Surrogate-model predictions (not calculations):

When Pb-doped Pt at 700 K is calculated with ML-DFT-r2SCAN, the ΔG_seg (bulk → GB) is -0.56 eV.
When Cu in Au at 900 K is calculated with ML-DFT-r2SCAN, the ΔG_seg (bulk → GB) is -0.16 eV.
We ran ML-DFT-r2SCAN on I in Al at 700 K and found that its ΔG_seg (bulk → GB) is -1.77 eV.
We ran ML-DFT-r2SCAN on Ti in Co at 900 K and found that its ΔG_seg (bulk → GB) is -0.34 eV.
When Ga in Al at 450 K is calculated with ML-DFT-r2SCAN, the ΔG_seg (bulk → GB) is -0.24 eV.
When Pt in Al at 750 K is calculated with ML-DFT-r2SCAN, the ΔG_seg (bulk → GB) is -0.56 eV.
We ran ML-DFT-r2SCAN on Hg-doped Ag at 550 K and found that its ΔG_seg (bulk → GB) is -0.14 eV.
When Bi-doped Ni at 700 K is calculated with ML-DFT-r2SCAN, the ΔG_seg (bulk → GB) is -1.15 eV.
When O in Ti at 550 K is calculated with ML-DFT-r2SCAN, the ΔG_seg (bulk → GB) is -0.09 eV.
When In-doped Co at 800 K is calculated with ML-DFT-r2SCAN, the ΔG_seg (bulk → GB) is -0.67 eV.
When F in Pt at 400 K is calculated with ML-DFT-r2SCAN, the ΔG_seg (bulk → GB) is -0.70 eV.
We ran ML-DFT-r2SCAN on Sc-doped Ir at 600 K and found that its ΔG_seg (bulk → GB) is -0.61 eV.
We ran ML-DFT-r2SCAN on W-doped Al at 850 K and found that its ΔG_seg (bulk → GB) is -0.35 eV.
When Ga in hcp Co at 850 K is calculated with ML-DFT-r2SCAN, the ΔG_seg (bulk → GB) is -0.17 eV.
We ran ML-DFT-r2SCAN on Se-doped Pd at 500 K and found that its ΔG_seg (bulk → GB) is -0.76 eV.
We ran ML-DFT-r2SCAN on Ge in Cu at 500 K and found that its ΔG_seg (bulk → GB) is -0.39 eV.
We ran ML-DFT-r2SCAN on As-doped Al at 550 K and found that its ΔG_seg (bulk → GB) is -0.49 eV.
We ran ML-DFT-r2SCAN on Bi in Mo at 750 K and found that its ΔG_seg (bulk → GB) is -1.61 eV.
When Cd-doped Ir at 650 K is calculated with ML-DFT-r2SCAN, the ΔG_seg (bulk → GB) is -0.81 eV.
When W-doped Pt at 550 K is calculated with ML-DFT-r2SCAN, the ΔG_seg (bulk → GB) is -0.04 eV.
We ran ML-DFT-r2SCAN on Ge-doped Co at 550 K and found that its ΔG_seg (bulk → GB) is -0.33 eV.
When Ru-doped Ni at 550 K is calculated with ML-DFT-r2SCAN, the ΔG_seg (bulk → GB) is -0.23 eV.
When V in Al at 750 K is calculated with ML-DFT-r2SCAN, the ΔG_seg (bulk → GB) is -0.22 eV.
We ran ML-DFT-r2SCAN on Mg-doped Ti at 800 K and found that its ΔG_seg (bulk → GB) is -0.17 eV.